Formula, Theory, Remark, Estimated Tauc gap energy E_T [eV]
a-GeSeS (atomic ratio Ge:Se:S = 2:94:4), ML-r2SCAN with HSE06's shift, a learned potential made the glass; this method failed a lab check, 1.50
a-AsSbPTe (atomic ratio As:Sb:P:Te = 6:34:21:39), ML-r2SCAN with HSE06's shift, a learned potential made the glass; this method failed a lab check, 0.52
a-Ta16.9W6.8Hf4.5O71.8, ML-r2SCAN with HSE06's shift, a learned potential made the glass; this method failed a lab check, 4.26
a-B0.66Y0.23P0.11O1.61, ML-r2SCAN with HSE06's shift, a learned potential made the glass; this method failed a lab check, 6.95
amorphous Mo45Mg39B16 oxynitride with 55% N, ML-r2SCAN with HSE06's shift, a learned potential made the glass; this method failed a lab check, 3.09
a-Hf23.3Zr6Sr6O64.7, ML-r2SCAN with HSE06's shift, a learned potential made the glass; this method failed a lab check, 5.43
a-SbTeSeS (atomic ratio Sb:Te:Se:S = 29:34:21:16), ML-r2SCAN with HSE06's shift, a learned potential made the glass; this method failed a lab check, 0.86
amorphous Ge18Se43Te39, ML-r2SCAN with HSE06's shift, a learned potential made the glass; this method failed a lab check, 1.00
SnGeAs amorphous alloy (atomic ratio Sn:Ge:As = 74:11:15), ML-r2SCAN with HSE06's shift, a learned potential made the glass; this method failed a lab check, 0.29
a-Si17.2Ta11.9Hf2.2O68.7, ML-r2SCAN with HSE06's shift, a learned potential made the glass; this method failed a lab check, 5.18
amorphous Zr57La28W15 oxide, ML-r2SCAN with HSE06's shift, a learned potential made the glass; this method failed a lab check, 4.43
"a-Si–Al–O–N (25.8 at.% Si, 16.5 at.% Al, 20.2 at.% O and 37.5 at.% N)", ML-r2SCAN with HSE06's shift, a learned potential made the glass; this method failed a lab check, 4.86
a-GeAsSe (atomic ratio Ge:As:Se = 3:34:63), ML-r2SCAN with HSE06's shift, a learned potential made the glass; this method failed a lab check, 1.61
a-Si24Ge6.3Hf3O66.7, ML-r2SCAN with HSE06's shift, a learned potential made the glass; this method failed a lab check, 6.14
amorphous Si52Al48 oxynitride with 11% N, ML-r2SCAN with HSE06's shift, a learned potential made the glass; this method failed a lab check, 5.92
amorphous B57Al43 oxide, ML-r2SCAN with HSE06's shift, a learned potential made the glass; this method failed a lab check, 6.90